Learned estimates of DFT results for materials that may not exist.

ML-DFT-r2SCAN predicts that Ag2HF3 in Fm-3m (remark: without LO-TO splitting) has a highest zone-center phonon frequency of 1683 cm-1. ML-r2SCAN+rVV10 predicts that Ca4La2Y2Se5S5 in C2/m (remark: without LO-TO splitting) has a highest zone-center phonon frequency of 292 cm-1. ML-r2SCANh gives Ba3Zr2O7 in I4/mmm (remark: without LO-TO splitting) a highest zone-center phonon frequency of 659 cm-1. ML-r2SCAN+U gives CoMnIn2O6 in R3 (remark: without LO-TO splitting) a highest zone-center phonon frequency of 631 cm-1.